Q: What does ML-r2SCAN give for a solid solution of lithium in silver at a temperature of 900 K?
A: The Gibbs free energy of grain boundary segregation is -0.08 eV.

Task: estimate the ML-r2SCAN result for Te in Ni at 900 K.
Answer: Gibbs free energy of grain boundary segregation -0.91 eV

Task: estimate the ML-r2SCAN result for a solid solution of manganese in nickel at a temperature of 800 K.
Answer: Gibbs free energy of grain boundary segregation -0.21 eV

Task: estimate the ML-r2SCAN result for a solid solution of aluminum in ruthenium at a temperature of 900 K.
Answer: Gibbs free energy of grain boundary segregation -0.36 eV